Ca₂Sn₃Au₂ (C2/m, no. 12) by ML-r2SCAN -> absorptive part of the interband relative permittivity at 1.5 eV 25.1
Sc₂TeS₂ (Fdd2, no. 43), T/K = 300 by ML-r2SCAN -> constant-volume volumetric heat capacity ρc_v 1.55 MJ/(m³ K)